Estimates from a network trained on simulations for known or invented materials (not calculations):

* thallium mercury ruthenium telluride Tl$_{16}$Hg$_7$RuTe$_{16}$ in P1, #1, temperature: 300: ML-r2SCAN meta-GGA mean lattice thermal conductivity with one isotope of each element at 300 K by the Boltzmann equation in r2SCAN 0.24 W/(m K)
* ordered Ba$_{0.5}$Sr$_{0.5}$Be$_2$S$_3$ in P-3m1, #164, at 300 K: ML-r2SCAN meta-GGA isotopically pure lattice thermal conductivity 6 W/(m K)
* Mg5Po4S in Cmc21, temperature: 300: ML-r2SCAN meta-GGA mean lattice thermal conductivity with one isotope of each element at 300 K by the Boltzmann equation in r2SCAN 2.9 W/(m K)
* Cu$_2$ZnSiTe$_4$ in I-4, #82: ML-r2SCAN+rVV10 mean lattice thermal conductivity with one isotope of each element at 300 K by the Boltzmann equation in r2SCAN 9 W/(m K)
* manganese scandium oxide MnSc$_2$O$_4$ in C2/m, #12, at 300 K: ML-r2SCAN meta-GGA isotopically pure lattice thermal conductivity 8 W/(m K)
* RbHg$_3$Cd$_3$GeAs$_3$S$_{12}$ in R3, #146, temperature: 300: ML-r2SCAN+rVV10 mean lattice thermal conductivity with one isotope of each element at 300 K by the Boltzmann equation in r2SCAN 0.4 W/(m K)
* Lu2SeS2 in R-3m, at 300 K: ML-r2SCAN+rVV10 isotopically pure lattice thermal conductivity 7 W/(m K)
* Sr3Ti2O7 in Fmm2, at 300 K: ML-r2SCAN meta-GGA isotopically pure lattice thermal conductivity 4 W/(m K)
* CsLa₂MgSiTe₅S in P-1: ML-r2SCAN meta-GGA mean lattice thermal conductivity with one isotope of each element at 300 K by the Boltzmann equation in r2SCAN 0.5 W/(m K)
* barium zinc bismuth antimonide Ba$_2$ZnBiSb in P-3m1, #164: ML-r2SCAN+rVV10 mean lattice thermal conductivity with one isotope of each element at 300 K by the Boltzmann equation in r2SCAN 1.5 W/(m K)
* LaHO in P4/nmm, at 300 K: ML-r2SCAN meta-GGA isotopically pure lattice thermal conductivity 12 W/(m K)
* sodium strontium tin sulfide Na$_2$SrSnS$_4$ in R3c, #161, temperature: 300: ML-r2SCAN+rVV10 mean lattice thermal conductivity with one isotope of each element at 300 K by the Boltzmann equation in r2SCAN 0.8 W/(m K)
* barium lanthanum indium sulfide Ba$_2$LaInS$_5$ in Cmc2$_1$, #36, at 300 K: ML-r2SCAN+rVV10 isotopically pure lattice thermal conductivity 1.9 W/(m K)
* MgGaSnAs3 in P21: ML-r2SCAN+rVV10 mean lattice thermal conductivity with one isotope of each element at 300 K by the Boltzmann equation in r2SCAN 13 W/(m K)
* Ga$_2$SiS in I-42d, #122, at 300 K: ML-r2SCAN+rVV10 isotopically pure lattice thermal conductivity 13 W/(m K)
* Pr$_2$CaGeO$_6$ in R-3, #148: ML-r2SCAN meta-GGA mean lattice thermal conductivity with one isotope of each element at 300 K by the Boltzmann equation in r2SCAN 1.9 W/(m K)
* B4TeWO12 in P-1, at 300 K: ML-r2SCAN+rVV10 isotopically pure lattice thermal conductivity 7 W/(m K)
* LuAg$_3$P$_2$S$_8$ in C2/c, #15, at 300 K: ML-r2SCAN meta-GGA isotopically pure lattice thermal conductivity 0.5 W/(m K)
* Ba$_7$MgAlIn$_7$O$_{20}$ in P2$_1$2$_1$2$_1$, #19: ML-r2SCAN meta-GGA mean lattice thermal conductivity with one isotope of each element at 300 K by the Boltzmann equation in r2SCAN 1.4 W/(m K)
* Tl5InO4 in C2/m, at 300 K: ML-r2SCAN meta-GGA isotopically pure lattice thermal conductivity 1.1 W/(m K)
* calcium platinum gallium oxide CaPtGa$_2$O$_5$ in P-1, #2, at 300 K: ML-r2SCAN meta-GGA isotopically pure lattice thermal conductivity 8 W/(m K)
* CdCON$_2$H$_4$Cl$_2$ in P-1, #2, at 300 K: ML-r2SCAN meta-GGA isotopically pure lattice thermal conductivity 1.4 W/(m K)
* Hg₂CdBaS₄ in I4̄2m: ML-r2SCAN+rVV10 mean lattice thermal conductivity with one isotope of each element at 300 K by the Boltzmann equation in r2SCAN 0.6 W/(m K)
* Sr$_2$LuSbO$_6$ in Fm-3m, #225, at 300 K: ML-r2SCAN meta-GGA isotopically pure lattice thermal conductivity 2.7 W/(m K)
* Sr$_6$Mg$_3$Si$_4$Ge$_2$C$_{21}$ in Pnma, #62, at 300 K: ML-r2SCAN+U isotopically pure lattice thermal conductivity 6 W/(m K)
* K4TeAt2 in I4/mmm, at 300 K: ML-r2SCAN meta-GGA isotopically pure lattice thermal conductivity 0.6 W/(m K)
* calcium magnesium arsenide CaMg$_5$As$_4$ in P-3m1, #164: ML-r2SCAN+rVV10 mean lattice thermal conductivity with one isotope of each element at 300 K by the Boltzmann equation in r2SCAN 2.3 W/(m K)
* NH$_4$HF$_2$ in Cm, #8, temperature: 300: ML-r2SCAN+rVV10 mean lattice thermal conductivity with one isotope of each element at 300 K by the Boltzmann equation in r2SCAN 3.2 W/(m K)
* Sc$_3$AsO$_7$ in C222$_1$, #20, at 300 K: ML-r2SCAN meta-GGA isotopically pure lattice thermal conductivity 4 W/(m K)
* ordered Mg$_{0.25}$Zn$_{0.75}$S in P3m1, #156, at 300 K: ML-r2SCAN meta-GGA isotopically pure lattice thermal conductivity 20 W/(m K)
* magnesium zinc sulfide MgZn$_2$S$_3$ in Cmc2$_1$, #36: ML-r2SCAN+rVV10 mean lattice thermal conductivity with one isotope of each element at 300 K by the Boltzmann equation in r2SCAN 16 W/(m K)
* Sr$_2$Zn$_3$MoSeO$_7$ in P2$_1$, #4, at 300 K: ML-r2SCAN meta-GGA isotopically pure lattice thermal conductivity 1.3 W/(m K)